Neural-network predictions for materials that may not exist:

Within ML-r2SCAN+U, TaMnSr₂O₆ (space group #11) is found to have a universal anisotropy index of 0.249.